These calculated values have been blurred a little, so none is exact

[approximate HSE06] o-HfO2 (Pca21), single Ti atom replacing Hf adjacent to Y on the Hf sublattice: defect-pair binding energy for Ti_Hf(0) + Y_Hf(-1) → Ti_Hf–Y_Hf(-1) = -0.13 eV
[approximate HSE06] wurtzite GaN, C on the N sublattice paired with a vacant N site at nearest-neighbour distance: complex binding energy with E_F at mid-gap = 0.49 eV
[approximate HSE06] alpha-Al2O3 (R-3c), nearest-neighbor pair of an oxygen atom at an interstitial site and substitutional hafnium on the aluminum sublattice: reaction energy gain for Hf_Al(+1) + O_i(+1) → Hf_Al–O_i(+2) = 0.04 eV
[approximate HSE06] silicon, nearest-neighbour configuration of a single Mn interstitial and B occupying one Si site: binding energy (positive if they attract) (B_Si(-1) + Mn_i(+1) → B_Si–Mn_i(0)) = 0.79 eV
[approximate HSE06] HfZrO4 (Pc), N substituting for O next to a single Y atom replacing Zr, an ordered alloy: binding energy with the Fermi level at the conduction band's bottom = -0.3 eV
[approximate HSE06] β-Si3N4, complex of a single O interstitial and substitutional C on the N site at nearest-neighbour separation: binding energy for C_N(0) + O_i(0) → C_N–O_i(0) = 1.83 eV
[approximate HSE06] monoclinic ZrO2 (P21/c), Ge on the Zr site next to a vacancy on the O site: energy gain upon Ge_Zr(-2) + v_O(+2) → Ge_Zr–v_O(0) = 2.05 eV
[approximate HSE06] β-Ga2O3 (C2/m), Mg_Ga substitution paired with Mg substituting for Ga: charge-conserving binding energy for Mg_Ga(0) + Mg_Ga(0) → Mg_Ga–Mg_Ga(0) = -0.23 eV
[approximate HSE06] 3C-SiC, H interstitial adjacent to a vacancy on the C sublattice: fixed-charge binding energy for v_C(+1) + H_i(-1) → v_C–H_i(0) = 1.76 eV
[approximate HSE06] α-quartz SiO2, Ga-on-Si substitution as a nearest neighbour of one Hf atom in place of a host Si atom (remark: Ga_Si–Hf_Si(+1) has rearranged away from the named sites; the host may rearrange around Ga_Si–Hf_Si(+1)): binding energy (positive if they attract) (Ga_Si(+1) + Hf_Si(0) → Ga_Si–Hf_Si(+1)) = 0.57 eV
[approximate HSE06] cubic BN, Be on B's site next to S on N's site: fixed-charge binding energy (q = 0) = 0.88 eV
[approximate HSE06] diamond, nearest-neighbor pair of substitutional Si on the C sublattice and a Be atom occupying a C site: reaction energy gain for Be_C(-1) + Si_C(0) → Be_C–Si_C(-1) = 0.65 eV